Surrogate-model predictions

Task: estimate the ML-predicted r2SCAN+rVV10 result for the cubic Pt(110)/hexagonal CuI(0001)B interface (remark: this method failed a lab check: work of separation).
Answer: work of separation 1.4 J/m²

Q: What does ML-predicted r2SCAN+rVV10 give for the orthorhombic ScSi(010)/monoclinic TiS3(10-1) interface (remark: this method failed a lab check: work of separation)?
A: The work of separation is 1.7 J/m².

Task: estimate the ML-predicted r2SCAN+rVV10 result for Fm-3m Au(111) on Im-3m Na(111).
Answer: work of separation 1.6 J/m²

Q: What does ML-predicted r2SCAN+rVV10 give for the hexagonal NbSi2(0001)/monoclinic TiO(001) interface?
A: The work of separation is 2.8 J/m².

Task: estimate the ML-predicted r2SCAN+rVV10 result for R-3m Ba2PCl(0001) on P-3m1 CaMg2N2(0001).
Answer: work of separation 0.3 J/m²

Q: What does ML-predicted r2SCAN+rVV10 give for the cubic HoHg(111)/tetragonal CoSn2(110) interface?
A: The work of separation is 2.8 J/m².

Q: What does ML-predicted r2SCAN+rVV10 give for the tetragonal Pt2Si(112)/trigonal CaMg2As2(10-11) interface (remark: this method failed a lab check: work of separation)?
A: The work of separation is 1.4 J/m².

Q: What does ML-predicted r2SCAN+rVV10 give for the hexagonal ZnO(10-10)/cubic Rb2S(111) interface?
A: The work of separation is 0.6 J/m².

Q: What does ML-predicted r2SCAN+rVV10 give for Nb(110) bonded to WO3(010) (monoclinic tungsten trioxide type) (remark: this method failed a lab check: a work of adhesion's change between two substrates)?
A: The work of separation is 2.6 J/m².

Task: estimate the ML-predicted r2SCAN+rVV10 result for Y(0001) bonded to Nb2C(01−11) (anti-CdI2 type) (remark: this method has passed no lab check, and failed one on pairs that react).
Answer: work of separation 3 J/m²

Task: estimate the ML-predicted r2SCAN+rVV10 result for I4/mcm Mo2B(211) on Fm-3m CaSe(100) (remark: this method failed a lab check: work of separation).
Answer: work of separation 1.4 J/m²

Q: What does ML-predicted r2SCAN+rVV10 give for the cubic LaSe(100)/orthorhombic YF3(010) interface (remark: this method failed a lab check: work of separation)?
A: The work of separation is 0.7 J/m².

Q: What does ML-predicted r2SCAN+rVV10 give for the rhombohedral Bi4Se3(0001)/tetragonal Bi2O2Se(101) interface (remark: this method failed a lab check: work of separation)?
A: The work of separation is 0.4 J/m².

Q: What does ML-predicted r2SCAN+rVV10 give for P-62m TaN(11-20) on Pm-3m BaSnO3(100) (remark: this method failed a lab check: work of separation)?
A: The work of separation is 1.7 J/m².

Q: What does ML-predicted r2SCAN+rVV10 give for the cubic Mo(100)/cubic Rh(110) interface?
A: The work of separation is 5.3 J/m².

Task: estimate the ML-predicted r2SCAN+rVV10 result for R-3 MgPSe3(0001) on Pnma CaSc2O4(100).
Answer: work of separation 0.4 J/m²

Task: estimate the ML-predicted r2SCAN+rVV10 result for the cubic ZrN(100)/tetragonal AgAlS2(103) interface (remark: this method failed a lab check: work of separation).
Answer: work of separation 1.3 J/m²

Q: What does ML-predicted r2SCAN+rVV10 give for Cmcm TaB(001) on R-3m Sb2Te3(0001) (remark: this method failed a lab check: work of separation)?
A: The work of separation is 1.5 J/m².

Q: What does ML-predicted r2SCAN+rVV10 give for the trigonal TiTe2(0001)/monoclinic NbSe3(001) interface?
A: The work of separation is 0.3 J/m².

Task: estimate the ML-predicted r2SCAN+rVV10 result for Pnma ZrPtGe(100) on I4/mmm VNi3(001).
Answer: work of separation 4 J/m²

Q: What does ML-predicted r2SCAN+rVV10 give for the tetragonal CuAu(110)/tetragonal WSi2(110) interface?
A: The work of separation is 3 J/m².

Task: estimate the ML-predicted r2SCAN+rVV10 result for P6/mmm YCo5(11-21) on P63/mmc Mg(10-10).
Answer: work of separation 2.6 J/m²

Task: estimate the ML-predicted r2SCAN+rVV10 result for the cubic CsF(100)/cubic ZnS(110) interface.
Answer: work of separation 0.2 J/m²

Task: estimate the ML-predicted r2SCAN+rVV10 result for the cubic Nb(100)/cubic Al(100) interface.
Answer: work of separation 3.6 J/m²

Task: estimate the ML-predicted r2SCAN+rVV10 result for the hexagonal LiPd(10-11)/tetragonal ZrSiSe(001) interface.
Answer: work of separation 1.3 J/m²

Task: estimate the ML-predicted r2SCAN+rVV10 result for the tetragonal NbAs(001)/cubic Ti3InN(110) interface.
Answer: work of separation 4.2 J/m²

Q: What does ML-predicted r2SCAN+rVV10 give for the orthorhombic ScGe(001)/hexagonal Tm(10-10) interface?
A: The work of separation is 2.3 J/m².

Task: estimate the ML-predicted r2SCAN+rVV10 result for Os(0001) bonded to Sr-terminated SrMoO3(001) (cubic perovskite type) (remark: this method has passed no lab check, and failed one on pairs that react).
Answer: work of separation 1.4 J/m²

Q: What does ML-predicted r2SCAN+rVV10 give for the cubic RbF(100)/cubic HoAuSn(110) interface?
A: The work of separation is 0.7 J/m².

Q: What does ML-predicted r2SCAN+rVV10 give for Immm CsS(010) on Fm-3m CeO2(111)?
A: The work of separation is 0.4 J/m².

Q: What does ML-predicted r2SCAN+rVV10 give for the orthorhombic Cu3Al(100)/cubic Fe3Si(110) interface?
A: The work of separation is 3.3 J/m².

Task: estimate the ML-predicted r2SCAN+rVV10 result for the orthorhombic CaH2(011)/tetragonal TmOI(001) interface.
Answer: work of separation 0.2 J/m²